Values estimated by a neural network for real and hypothetical materials (not calculations)

With ML-r2SCAN+rVV10, we obtain for a-Ba32.8B15.4O43.5N8.3 (remark: a learned potential made the glass) a Young's modulus of 38.4 GPa.

Calculations on amorphous Ag59In22Zn19 oxide with ML-r2SCAN+rVV10 (remark: a learned potential made the glass) yield a Young's modulus of 71 GPa.

With ML-r2SCAN+rVV10, we obtain for amorphous Zr87Ta8Si5 oxide (remark: a learned potential made the glass) a Young's modulus of 134 GPa.

With ML-r2SCAN, we obtain for amorphous Ni43Hf35Al22 (remark: a learned potential made the glass; the modulus is about 15% above a fully relaxed glass's) a Young's modulus of 116 GPa.

Calculations on amorphous Co62B23Ta15 with ML-r2SCAN (remark: a learned potential made the glass; the modulus is about 15% above a fully relaxed glass's) yield a Young's modulus of 203 GPa.

With ML-r2SCAN+rVV10, we obtain for a-Si22.7Al16.4O42.6N18.3 (remark: a learned potential made the glass) a Young's modulus of 146 GPa.

With ML-r2SCAN+rVV10, we obtain for a-Al20.9Y11.7Hf10.9O28.3N28.3 (remark: a learned potential made the glass) a Young's modulus of 146 GPa.

Calculations on Nb-Mo-Si amorphous alloy (40 at.% Mo and 6 at.% Si, balance Nb) with ML-r2SCAN (remark: a learned potential made the glass; the modulus is about 15% above a fully relaxed glass's) yield a Young's modulus of 139 GPa.

With ML-r2SCAN+rVV10, we obtain for a-Zn-Ge-W-O (cation ratio Zn:Ge:W = 86:8:6) (remark: a learned potential made the glass) a Young's modulus of 85 GPa.

Calculations on a-Y42.1Sr2.2O36.2N19.5 with ML-r2SCAN+rVV10 (remark: a learned potential made the glass) yield a Young's modulus of 100 GPa.

Calculations on a-Sn-Ge-Mg-Al-O (cation ratio Sn:Ge:Mg:Al = 45:21:17:17) with ML-r2SCAN+rVV10 (remark: a learned potential made the glass) yield a Young's modulus of 121 GPa.

With ML-r2SCAN+rVV10, we obtain for amorphous Ta96Al4 oxynitride with 13% N (remark: a learned potential made the glass) a Young's modulus of 107 GPa.